Estimates for ideal, clean interfaces

Pd<sub>2</sub>Si(11-21)/Re(0001) stack
functional: ML-predicted r2SCAN+rVV10
work of separation: 4.21 J/m2

Cu(111)/Ba<sub>4</sub>Sb<sub>2</sub>O(001) stack
functional: ML-predicted r2SCAN+rVV10
remark: this method failed a lab check: work of separation
work of separation: 1.14 J/m2

SiTe<sub>2</sub>(0001)/Sc<sub>2</sub>Si<sub>2</sub>O<sub>7</sub>(110) stack
functional: ML-predicted r2SCAN+rVV10
remark: this method failed a lab check: work of separation
work of separation: 0.29 J/m2

P-3m1 PtTe2(0001) on Fm-3m ThSe(100)
functional: ML-predicted r2SCAN+rVV10
work of separation: 1.05 J/m2

Co<sub>2</sub>MnAl(111)/Cu(110) stack
functional: ML-predicted r2SCAN+rVV10
work of separation: 3.8 J/m2

FePd(101)/AlP(110) stack
functional: ML-predicted r2SCAN+rVV10
remark: this method failed a lab check: work of separation
work of separation: 2.03 J/m2

Ta<sub>2</sub>Si(101)/Ag(110) stack
functional: ML-predicted r2SCAN+rVV10
work of separation: 2.57 J/m2

SiC(111)A (F-43m)/SrMg<sub>2</sub>N<sub>2</sub>(0001) stack
functional: ML-predicted r2SCAN+rVV10
work of separation: 2.78 J/m2

P4/nmm CuMnAs(100) on Fm-3m NdTe(100)
functional: ML-predicted r2SCAN+rVV10
work of separation: 1.31 J/m2

RuO<sub>2</sub>(110)/ZrS<sub>3</sub>(001) stack
functional: ML-predicted r2SCAN+rVV10
remark: this method failed a lab check: work of separation
work of separation: 0.31 J/m2

Ti<sub>2</sub>N(110)/Ta<sub>2</sub>Si(101) stack
functional: ML-predicted r2SCAN+rVV10
work of separation: 4.28 J/m2

Pm-3m KZnF3(100) on R-3m GaGeTe(0001)
functional: ML-predicted r2SCAN+rVV10
work of separation: 0.34 J/m2

LiTl(110)/Fe(111) stack
functional: ML-predicted r2SCAN+rVV10
work of separation: 2.27 J/m2

Ti<sub>5</sub>Se<sub>4</sub>(100)/TiS<sub>3</sub>(10-1) stack
functional: ML-predicted r2SCAN+rVV10
remark: this method failed a lab check: work of separation
work of separation: 0.76 J/m2

hexagonal NbN(10-10)/PtAl(111) stack
functional: ML-predicted r2SCAN+rVV10
work of separation: 1.73 J/m2

Ba(110)/Hf-terminated HfB<sub>2</sub>(0001) interface
functional: ML-predicted r2SCAN+rVV10
remark: this method has passed no lab check, and failed one on pairs that react
work of separation: 1.8 J/m2

Ag(100)/SrTl(111) stack
functional: ML-predicted r2SCAN+rVV10
work of separation: 1.62 J/m2

Au(111)/BaZnF<sub>4</sub>(110) stack
functional: ML-predicted r2SCAN+rVV10
remark: this method failed a lab check: work of separation
work of separation: 0.44 J/m2

Ce(111) on LiGaO2(010) (β-NaFeO2 structure)
functional: ML-predicted r2SCAN+rVV10
remark: this method failed a lab check: a work of adhesion's change between two substrates
work of separation: 2.24 J/m2

VIr<sub>3</sub>(100)/TiAl<sub>3</sub>(001) stack
functional: ML-predicted r2SCAN+rVV10
work of separation: 6.5 J/m2

ZrW<sub>2</sub>(111)/cubic HfO<sub>2</sub>(111) stack
functional: ML-predicted r2SCAN+rVV10
remark: this method failed a lab check: work of separation
work of separation: 2.03 J/m2

RuAl(100)/HfSi<sub>2</sub>(010) stack
functional: ML-predicted r2SCAN+rVV10
work of separation: 6.3 J/m2

SrBi<sub>2</sub>Ta<sub>2</sub>O<sub>9</sub>(100)/MgIn<sub>2</sub>S<sub>4</sub>(100) stack
functional: ML-predicted r2SCAN+rVV10
work of separation: 1.2 J/m2

C2/m TaSb2(20-1) on P42/mnm MoO2(101)
functional: ML-predicted r2SCAN+rVV10
work of separation: 1.22 J/m2

P6/mmm AlB2(0001) on Fd-3m C(110)
functional: ML-predicted r2SCAN+rVV10
remark: this method failed a lab check: work of separation
work of separation: 4.45 J/m2

Ce(001)/HfN(001) interface
functional: ML-predicted r2SCAN+rVV10
remark: this method has passed no lab check, and failed one on pairs that react
work of separation: 2.4 J/m2

BaZnO<sub>2</sub>(10-10)/ZrSiO<sub>4</sub>(100) stack
functional: ML-predicted r2SCAN+rVV10
work of separation: 1.44 J/m2

I4/mmm Cs2HgO2(001) on Pnma LaBO3(101)
functional: ML-predicted r2SCAN+rVV10
work of separation: 0.55 J/m2

SrSn(111)/CaZn<sub>2</sub>As<sub>2</sub>(10-11) stack
functional: ML-predicted r2SCAN+rVV10
remark: this method failed a lab check: work of separation
work of separation: 0.68 J/m2

TmAu(111)/MgPd(100) stack
functional: ML-predicted r2SCAN+rVV10
work of separation: 2.85 J/m2

HoAs(100)/FeSe<sub>2</sub>(101) stack
functional: ML-predicted r2SCAN+rVV10
remark: this method failed a lab check: work of separation
work of separation: 1.17 J/m2

hexagonal C(0001)/As<sub>2</sub>Se<sub>3</sub>(010) stack
functional: ML-predicted r2SCAN+rVV10
remark: this method failed a lab check: work of separation
work of separation: 0.25 J/m2